Surrogate-model predictions (not first-principles results):

GdB2 on CdSe(000-1) | ML-r2SCAN | interface energy: -0.81 J/m²